Rough figures, taken from calculations and perturbed at random.

Approximate r²SCAN predicts the lowest energy found at a separation of 3.73 Å relative to the nearest-neighbor pair (charge state -2) for the Li_Ga–P_N center in GaN (remark: Li_Ga–P_N can rearrange into a lower defect) to be 0.24 eV.
In this work, the lowest energy found at a separation of 3.8 Å relative to the nearest-neighbor pair (charge state +2) for the B_Be–B_Be center in wurtzite BeO at the approximate r²SCAN level is -0.14 eV.
The approximate r²SCAN number for the lowest energy found at a separation of 4.61 Å relative to the nearest-neighbor pair (charge state 0) of the F_O–N_O center in monoclinic HfO₂ is 0.18 eV.
Approximate r²SCAN | the C_O–Si_Hf center in o-HfO₂ (Pca2₁, No. 29) | lowest energy found at a separation of 4.47 Å relative to the nearest-neighbor pair (charge state -2) | 1.10 eV
Modelling the C_N–Ti_Si center in beta-Si₃N₄ with approximate r²SCAN, one finds that the lowest energy found at a separation of 3.38 Å relative to the nearest-neighbor pair (charge state -1) is -0.01 eV.
Note that the approximate r²SCAN lowest energy found at a separation of 4.92 Å relative to the nearest-neighbor pair (charge state -1) for N on O's site next to Ti on Hf's site in monoclinic HfO2 (P21/c) is about 0.29 eV.
For the P_Si–V_C center in 4H-SiC, the lowest energy found at a separation of 3.62 Å relative to the nearest-neighbor pair (charge state +1) expected from approximate r²SCAN is about 1.20 eV.
Within approximate r²SCAN, the lowest energy found at a separation of 3.52 Å relative to the nearest-neighbor pair (charge state -3) for the F_O–V_Hf center in o-HfO₂ (Pca2₁, No. 29) (remark: F_O–v_Hf can rearrange into a lower defect) comes to 0.97 eV.
Going by approximate r²SCAN, the lowest energy found at a separation of 4.47 Å relative to the nearest-neighbor pair (charge state -3) for the C_O–La_Zr center in baddeleyite (ZrO₂) should be about -0.43 eV.
